| Formula | Space group | Method | Estimated band gap [eV] |
|---|---|---|---|
| Mg5Ge2Pt7 | #164 | ML-optB86b-vdW | 0.00 |
| Cu4BaO4 | #125 | ML-r2SCAN+U+rVV10 | 0.26 |
| ZnCoY6 | #139 | ML-r2SCAN | 0.00 |
| Li5Hf4Mg | #123 | ML-r2SCAN | 0.00 |
| PuLi2Te3 | #12 | ML-r2SCAN | 0.17 |
| Be2SnSiN4 | I-4 | ML-r2SCAN+D4 | 3.19 |
| ZnSiO3 | #15 | ML-r2SCAN | 4.19 |
| GaAuSr | #62 | ML-r2SCAN+rVV10 | 0.00 |